Estimates for ideal, clean interfaces

Formula  Theory  Remark  Result
cubic LaCd(100)/cubic LiF(100)  ML-r²SCAN+rVV10  this method failed a lab check: work of separation  work of separation (WoS) 0.44 J/m^2
cubic Co2FeAl(110)/cubic BaO(100)  ML-r²SCAN+rVV10  this method failed a lab check: work of separation  work of separation (WoS) 0.73 J/m^2
Ce(001) on BN(0001) (layered boron nitride structure)  ML-r²SCAN+rVV10  this method failed its lab check  interfacial cleavage energy 0.29 J/m^2
hexagonal Ti3SiC2(0001)/orthorhombic ZnAs(001)  ML-r²SCAN+rVV10  this method failed a lab check: work of separation  work of separation (WoS) 3 J/m^2
hexagonal Zr(0001)/hexagonal Zr5Al3C(10-10)  ML-r²SCAN+rVV10  -  work of separation (WoS) 3.31 J/m^2
tetragonal La2BiO2(103)/tetragonal RuO2(110)  ML-r²SCAN+rVV10  -  work of separation (WoS) 2 J/m^2
P42/n Zr3Ge(100) on Fd-3m LaRh2(110)  ML-r²SCAN+rVV10  -  work of separation (WoS) 3.88 J/m^2
TiSi2(111) [Fddd]/hexagonal YSi2(10-11)  ML-r²SCAN+rVV10  -  work of separation (WoS) 1.63 J/m^2